Calculated results with some random noise added

Calculations on B on N's site next to Be on B's site in h-BN with approximate HSE06 yield a binding energy of the 0 complex of 2.24 eV. With approximate HSE06, we obtain for a complex of an empty Ga lattice site and one O atom in place of a host As atom at nearest-neighbour separation in ZB GaAs (remark: v_Ga can rearrange into a lower defect) a charge-neutral pair binding energy of 2.72 eV. Calculations on a single P atom replacing C with As substituting for C as its nearest neighbour in diamond with approximate HSE06 yield an energy gain upon As_C(+1) + P_C(+1) → As_C–P_C(+2) of -2.69 eV. Calculations on the Ca-on-Y substitution and a vacancy on the Y sublattice side by side in bixbyite Y2O3 with approximate HSE06 (remark: Ca_Y–v_Y(+2) can rearrange into a lower defect; the host may rearrange around Ca_Y–v_Y(+2); the host may rearrange around v_Y(+2); a lower state of v_Y(+2) may be missing) yield a pair binding energy (Ca_Y(0) + v_Y(+2) → Ca_Y–v_Y(+2)) of 0.32 eV. Calculations on Mg in place of one In atom paired with a vacant In site in zinc-blende InP with approximate HSE06 (remark: Mg_In–v_In(0) can rearrange into a lower defect; the host may rearrange around Mg_In–v_In(0); Mg_In–v_In can rearrange into a lower defect; v_In(0) can rearrange into a lower defect; the host may rearrange around v_In(0); v_In can rearrange into a lower defect) yield a complex binding energy with E_F at the valence band's top of 1.78 eV. With approximate HSE06, we obtain for C on O's site next to Ga on Al's site in alpha-Al2O3 a binding energy (positive if they attract) (C_O(0) + Ga_Al(0) → C_O–Ga_Al(0)) of 0.6 eV. Calculations on the first-neighbour pair formed by substitutional Be on the Ga site and a single Be atom replacing Ga in hexagonal GaN with approximate HSE06 (remark: the host may rearrange around Be_Ga–Be_Ga(+1)) yield a pair binding energy at total charge +1 of 1.04 eV. With approximate HSE06, we obtain for W on Hf's site next to Y on Zr's site in HfZrO4 (Pc) (an ordered alloy) a binding energy (positive if they attract) (W_Hf(+2) + Y_Zr(-1) → W_Hf–Y_Zr(+1)) of 0.08 eV. Calculations on a Cl_C substitution paired with Ti at a Si site in 4H-SiC with approximate HSE06 yield a binding energy of the pair in charge state 0 of 1.71 eV. Calculations on a single Ca vacancy directly beside a single Ca vacancy in fluorite CaF2 with approximate HSE06 (remark: the host may rearrange around v_Ca–v_Ca(0); the host may rearrange around v_Ca(0)) yield an association energy for v_Ca(0) + v_Ca(0) → v_Ca–v_Ca(0) of 1.45 eV. Calculations on the Y_Hf-Y_Hf complex in ferroelectric orthorhombic HfO2 with approximate HSE06 (remark: the host may rearrange around Y_Hf–Y_Hf(+2); the host may rearrange around Y_Hf(+1)) yield a binding energy (positive if they attract) (Y_Hf(+1) + Y_Hf(+1) → Y_Hf–Y_Hf(+2)) of 0.19 eV. Calculations on Ga in place of one Si atom paired with a Cu atom at an interstitial site in silicon with approximate HSE06 yield a binding energy at E_F = the valence band's top of 0.43 eV. With approximate HSE06, we obtain for the 1NN complex of the Sc-on-Mg substitution with the Ga_Mg substitutional defect in rock-salt MgO a complex binding energy for total charge 0 of 0.72 eV. With approximate HSE06, we obtain for boron on the germanium site next to interstitial hydrogen in germanium a charge-neutral pair binding energy of 1.23 eV. With approximate HSE06, we obtain for the Ge_Al-Zr_Al complex in wurtzite AlN (P63mc) (remark: the host may rearrange around Ge_Al–Zr_Al(-2)) a stabilization energy of the pair in Ge_Al(-1) + Zr_Al(-1) → Ge_Al–Zr_Al(-2) of 1.67 eV. Calculations on a vacancy left by a missing Se atom paired with a single P atom replacing Se at nearest-neighbour distance in 2H-WSe2 (P63/mmc) with approximate HSE06 yield a binding energy in the neutral charge state of -0.18 eV.